A fitted model's guesses (not simulated directly).

ML-r²SCAN run on V2B12Mo3Pt4 in Immm finished: volumetric mass density = 10.6 g/cc
ML-r2SCAN+rVV10 run on PtK2I2Br4 in I4/mmm finished: electron effective mass m_n* (density of states) = 0.70 m₀